Estimated by a model fitted to DFT

estimated r2SCAN+rVV10 predicts that the SrHg(100)/cadmium oxide (100) interface (remark: this method failed a lab check: work of separation) has an ideal work of separation (W_sep) of 1.44 J/m2.
estimated r2SCAN+rVV10 predicts that the divanadium carbide (010)/nickel titanate (0001) interface (remark: this method failed a lab check: work of separation) has an ideal work of separation (W_sep) of 2.46 J/m2.
estimated r2SCAN+rVV10 predicts that Fm-3m ZrC(100) on I4/mcm TiSb2(101) has an ideal work of separation (W_sep) of 1.78 J/m2.
estimated r2SCAN+rVV10 predicts that the palladium diarsenide (100)/barium metaplumbate (121) interface (remark: this method failed a lab check: work of separation) has an ideal work of separation (W_sep) of 1.48 J/m2.